Estimates, from a fitted model

# ML-estimated average volume per atom [Å³]; ML-estimated polycrystalline bulk modulus [GPa]; ML-estimated melting point [K]
SrZnBi2O5 = 15.8 62 1308
Cd3B4Ni9 = 11.0 174 1331
K3In2I9 = 43 10.9 592
AuH7SCl4O2 = 14.9 13.2 343
orthorhombic Nd2IrO6 (P2_12_12_1) = 13.4 110 1756
Br2Cu2P8S3 = 22 26.4 727
Sr2Hf4O9F2 = 13.1 150 2488
Mg3InCl3F6 = 16.0 51 1189